Estimated by a model fitted to DFT

An aluminum–cobalt defect pair (Al_In–Co_i) in bixbyite In2O3 (Ia-3) was studied in estimated HSE06, where its binding energy (positive if they attract) (Al_In(0) + Co_i(+2) → Al_In–Co_i(+2)) equals 0.42 eV.